compound, theory, remark, result
"cubic ZnSe(110)/hexagonal BN(0001) heterostructure, lattice match 2", ML-r²SCAN+rVV10 with HSE06 band edges, -, valence offset (film less substrate) 0.6 eV
R-3c LaAlO3(10-14) on P63cm YInO3(11-20), ML-r²SCAN+rVV10, this method failed a lab check, work of separation 1.7 J/m²